Bi$_{2}$Pb$_{4}$O$_{11}$ (C2/c), bismuth self-interstitial, growth conditions giving the lowest defect formation energy; ML-r²SCAN with HSE06 band edges (remark: further charges may be stable); formation energy ΔE$_{f}$ with the Fermi level at the center of the bandgap 1.2 eV
BaScAl3O7 (Cmm2), neutral Sc vacancy, Sc-rich; ML-DFT (r2SCAN); energy of formation 14.7 eV
ordered VGa$_{0.75}$Al$_{0.25}$(100) (Pm); ML-DFT (r2SCAN); WF 4.4 eV
SrLa5BiS7 (P1), S migration by the vacancy mechanism, charge: -2, path: the easiest; ML-HSE06 on a learned potential's paths; E$_{mig}$ 1.6 eV
amorphous Ga$_{13}$As$_{10}$Se$_{77}$; an ML model of a learned potential; density (d) 4.3 g/cm3
Os(10$\bar{1}$0) contact to monolayer PtTe$_{2}$; ML-r²SCAN+rVV10 with HSE06 band edges (remark: this method failed a lab check); n-type SBH 1.1 eV
PrCd(110) (Pm$\bar{3}$m)/Cu(110) (Fm$\bar{3}$m) interface; ML-r²SCAN+rVV10 (remark: this method failed a lab check); work of separation 2.6 J/m²
Cu4Al3 (R-3); ML-DFT (r2SCAN); bulk modulus B$_{0}$ 140 GPa
Ir7Pd2Se2 (Imm2); ML-revTPSS; estimated energy band gap 0.0 eV
amorphous Si70Y30 oxynitride with 29% N; an ML model of a learned potential; density (d) 3.5 g/cm3
PaUSc (P$\bar{3}$m1); ML-DFT (r2SCAN); ρ(300 K) 51 uOhm cm
IrSn$_{3}$Ge (C2/m); ML-DFT (r2SCAN); plasma energy ħω_p 3.6 eV
Hf3Si2 on AlGaSb2(001); ML-DFT (r2SCAN); γ$_{int}$ 0.8 J/m²
CoSi$_{2}$(111) contact to monolayer WSe$_{2}$; ML-r²SCAN+rVV10; unrelaxed work of separation W$_{sep}$ 0.4 J/m²
amorphous (HfO$_{2}$)$_{0.798}$(Ga$_{2}$O$_{3}$)$_{0.087}$(In$_{2}$O$_{3}$)$_{0.069}$(ZnO)$_{0.046}$; ML-DFT (r2SCAN) (remark: a learned potential made the glass); static relative permittivity ε$_{r}$ 18
S11H10Bi2 (P-1); ML-hybrid DFT (HSE06); estimated energy band gap 3.0 eV
PbYO2Br (P3m1); ML-r²SCAN+rVV10; bulk modulus B$_{0}$ 56 GPa
Mg$_{14}$Sc$_{3}$Zn$_{21}$Rh$_{8}$F$_{2}$ (P$\bar{6}$m2); ML-DFT (r2SCAN); E$_{form}$ -0.5 eV per atom
C$_{4}$H$_{7}$CdIN$_{2}$OS$_{2}$ (P2$_{1}$/c); ML-r²SCAN+rVV10; electron effective mass m* 3 mₑ
Zr$_{3}$NbN$_{3}$ (Cmcm); ML-DFT (r2SCAN); plasma energy ħω_p 3.7 eV
ordered Mg$_{0.5}$Zn$_{0.5}$Se (P$\bar{4}$m2), lithium-on-magnesium substitution; ML-r²SCAN+rVV10 with HSE06 band edges (remark: further charges may be stable); charge-state transition level (0/-) referenced to the VBM 0.6 eV
K$_{3}$Li$_{4}$CuO$_{8}$ (I4/m); ML-hybrid DFT (HSE06); estimated energy band gap 2.4 eV
ScZn on a Si(001) substrate; ML-DFT (r2SCAN); γ$_{int}$ -0.1 J/m²
Ba$_{3}$AsN(0001) (P6$_{3}$/mmc); ML-r²SCAN+rVV10; ionisation energy 2.8 eV
amorphous Nb$_{13}$C$_{50}$H$_{37}$ (2.151 g/cm3); ML-r²SCAN+rVV10 (remark: a learned potential made the glass); formation energy per atom 0.1 eV per atom
amorphous (B$_{2}$O$_{3}$)$_{0.527}$(SiO$_{2}$)$_{0.473}$; ML-r²SCAN+rVV10 (remark: a learned potential made the glass); mass per unit volume 2.0 g/cm3
Sr$_{3}$Al$_{3}$GeRh$_{5}$ (C222); ML-DFT (r2SCAN); E$_{form}$ -0.8 eV per atom
La$_{17}$Se$_{24}$(110) (I$\bar{4}$); ML-RPBE; COOH adsorption energy (RPBE) -1.6 eV
Sc$_{2}$TeSe$_{2}$(0001) (R$\bar{3}$m); ML-RPBE; RPBE adsorption energy of H 1.3 eV
MoS$_{2}$(0001) (P6$_{3}$/mmc)/Sr$_{3}$GaN$_{3}$(0001) (P6$_{3}$/m) heterostructure; ML-r²SCAN+rVV10 with HSE06 band edges; band offset VBM(MoS$_{2}$) − VBM(Sr$_{3}$GaN$_{3}$) -0.5 eV
GeO$_{2}$(100) (P4$_{2}$/mnm)/CuInS$_{2}$(101) (I$\bar{4}$2d) heterostructure, fit 2; ML-r²SCAN+rVV10 with HSE06 band edges; band offset VBM(GeO$_{2}$) − VBM(CuInS$_{2}$) -3.1 eV
amorphous (CaO)$_{0.675}$(Al$_{2}$O$_{3}$)$_{0.325}$; ML-r²SCAN+rVV10 (remark: a learned potential made the glass); formation energy per atom -3.3 eV per atom